{"compound": "B₂O₆VY", "space_group": "R3̄", "method": "ML-r2SCAN+U", "shear modulus [GPa]": 69}
{"compound": "ZrPOx glass (Zr:P = 87:13)", "method": "ML-r²SCAN", "remark": "a learned potential made the glass", "low-frequency dielectric constant": 20}
{"compound": "Ge–Si–As–Se–S glass (27 at.% Ge, 14 at.% Si, 24 at.% As, 8 at.% Se and 27 at.% S)", "method": "ML-r2SCAN+D3", "remark": "a learned potential made the glass", "formation energy per atom [eV/atom]": -0.1}
{"compound": "Al₀.₀₆₂₅Ga₀.₉₃₇₅P–In₀.₂₅Ga₀.₇₅P heterointerface, (001) orientation, at the in-plane lattice constant of AlAs₀.₆₂₅P₀.₃₇₅", "method": "ML-HSE06 with spin–orbit coupling", "remark": "this method failed a lab check", "conduction band lineup (In₀.₂₅Ga₀.₇₅P measured from Al₀.₀₆₂₅Ga₀.₉₃₇₅P) [eV]": 0.2}
{"compound": "(100) GaLaO₆W surface", "space_group": "Pna2₁", "method": "ML-r²SCAN", "surface energy σ [J/m2]": 1.1}
{"compound": "interface between Ga(010) and HfO₂(111) (baddeleyite structure)", "method": "ML-r2SCAN+rVV10", "remark": "this method failed a lab check", "W_sep [J/m2]": 0.8}
{"compound": "Pt₃In/GaAs(110) stack", "method": "ML-r2SCAN with HSE06 band edges", "remark": "this method failed a lab check", "electron Schottky barrier [eV]": 0.7}
{"compound": "Ir₃Sn₄", "space_group": "Immm", "method": "ML-r²SCAN", "bare plasma frequency ω_pl [eV]": 4.5}
{"compound": "CuF₂O", "space_group": "C2", "method": "ML-r2SCAN+rVV10", "valence-band hole effective mass [m_0]": 18}
{"compound": "Li₂MgSeSiTe₃", "space_group": "Pna2₁", "method": "ML-r²SCAN", "estimated energy band gap [eV]": 2.3}
{"compound": "P4/nmm CuMnAs(001) on Fm-3m TiC(100)", "method": "ML-r2SCAN+rVV10", "remark": "this method failed a lab check", "W_sep [J/m2]": 2.9}
{"compound": "interface between Pd(001) and NiSi₂(111) (fluorite type)", "method": "ML-r2SCAN+rVV10", "remark": "this method failed a lab check", "W_sep [J/m2]": 4.2}
{"compound": "Hf(101̄0)/monolayer antimonene junction", "method": "ML-r2SCAN+rVV10 with HSE06 band edges", "remark": "this method failed a lab check", "electron Schottky barrier [eV]": 1.2}
{"compound": "GeTe₄V", "space_group": "Cmc2₁", "method": "ML-r2SCAN+rVV10", "bare plasma frequency ω_pl [eV]": 1.4}
{"compound": "Sm7YCd4Co4O20", "space_group": "P1", "system": "(010) surface, from the bulk band edges", "method": "ML-HSE06", "remark": "4f levels left out", "ionization potential (IP) [eV]": 5.3}
{"compound": "Ti₀.₅₂Ta₀.₂₆Sr₀.₂₂Ox glass", "method": "ML-r2SCAN+rVV10", "remark": "a learned potential made the glass", "elastic modulus [GPa]": 91}
{"compound": "Sc₂Si₂Y", "space_group": "I4/mmm", "method": "ML-r²SCAN", "bare plasma frequency ω_pl [eV]": 2.7}
{"compound": "HgHoKTe₃", "space_group": "Cmcm", "system": "Ca_Ho center", "method": "ML-HSE06", "remark": "further charges may be stable; 4f levels left out", "(0/+1) thermodynamic transition level above the valence band edge [eV]": 0.0}
{"compound": "stack with a mixed oxide of cerium (75%) and praseodymium (25%) between amorphous SiO₂ and amorphous HfO₂", "method": "ML-r²SCAN", "remark": "a learned potential made the glass; this method failed a lab check; the HfO2 is largely crystalline", "ΔV_th [V]": -0.50}
{"compound": "Hf₅Sn₃/Ge(001) stack", "method": "ML-r2SCAN with HSE06 band edges", "remark": "this method failed a lab check", "electron Schottky barrier [eV]": 0.5}
{"compound": "interface between Ir(111) and VSi-terminated V₃Si(001) (A15 type)", "method": "ML-r2SCAN+rVV10", "remark": "this method failed a lab check", "W_sep [J/m2]": 5.4}
{"compound": "Bi₂Ge₂O₇", "space_group": "I4̄2d", "system": "Bi_O center", "method": "ML-DD-RSH-CAM", "remark": "further charges may be stable", "(-1/0) thermodynamic transition level above the valence band edge [eV]": 3.0}
{"compound": "Br₂Pb₃Te₂", "space_group": "R3̄m", "method": "ML-r2SCAN+rVV10", "shear modulus [GPa]": 13}
{"compound": "(100) F₅Nb surface", "space_group": "Pnma", "method": "ML-r²SCAN", "ionization potential (IP) [eV]": 10.3}